# Learned estimates of DFT results (not calculations)

With ML-r2SCAN, we obtain for Na4La3AsS8 in R-3m a valence-band hole effective mass of 1.74 m_0. With ML-r2SCAN, we obtain for a (101)-oriented iron germanium sulfide surface in I-42m an IP of 5.51 eV. Calculations on the strontium magnesium oxide Sr6Mg2O in Fm-3m with ML-r²SCAN+rVV10 yield a bulk elastic modulus of 21.7 GPa. With ML-r²SCAN+rVV10, we obtain for amorphous N39H33Si28 at 2.154 g/cm³ (remark: a learned potential made the glass) an E_form of -0.72 eV atom⁻¹. Calculations on the (001) surface of Np5N8F in C2/m with ML-r2SCAN yield an IP of 4.86 eV. With ML-DD-r²SCANH with spin-orbit coupling, we obtain for SiAsSe in C2 an estimated Eg of 2.46 eV. With an ML model of the study of adsorption in HSE06+D4 (starting from r²SCAN's structures), we obtain for a (311)-oriented Y12Zr4In4N2O3 surface in Fm-3m an adsorption energy E_ads of OH calculated using HSE06 with the D4 dispersion correction of -3.02 eV. With ML-r²SCAN with hybrid band edges, we obtain for the Si0.6Hf0.4O2/1L MoS2 interface (remark: a learned potential made the glass; this method failed a lab check) a ΔEc (insulator relative to the semiconductor) of 2.66 eV.